Surrogate-model predictions

sinoite (disilicon dinitride oxide), vacancy–Fe defect pair (V_Si–Fe_Si)
functional: ML-HSE06
complex binding energy for neutral defects (positive = bound): 1.67 eV

cassiterite (tin dioxide), interstitial vanadium paired with Sn-site Mg
functional: ML-predicted HSE06
complex binding energy for neutral defects (positive = bound): 5.88 eV